ML estimates for real and hypothetical materials (not simulated directly).

Crystal, Symmetry, Theory, Estimated band gap [eV]
NaBi₃O₈, #12, ML-HSE06, 1.10
K2Mo2O7, C2/m, ML-HSE06, 5.26
Ca₃HfP₄, #62, ML-HSE06, 1.06
Ti₆Sn₃P₂O₂₁, #143, ML-HSE06, 2.52
Tl₂Ge₂O₃, #199, ML-G0W0 with spin-orbit coupling, 1.70
B₇O₃N₅, #160, ML-DD-r2SCANH, 7.01
CaSn₄Se₅, #115, ML-HSE06, 0.31
TiFeCoIn, #216, ML-HSE06, 0.00
Be₂TaN₃, #9, ML-QSGW, 3.90
BaMg₂O₃, #71, ML-HSE06, 4.71
KUO2(NO3)3, C2/c, ML-HSE06, 4.61
K₂CuZrTe₂S₂, #35, ML-HSE06, 0.00
Y₅CuS₄, #87, ML-HSE06, 0.00
CuC₁₀O₂H₈Cl₄, #2, ML-HSE06, 3.18
CsNO₃, #62, ML-HSE06, 5.39
ThSeO₅, #15, ML-HSE06, 4.46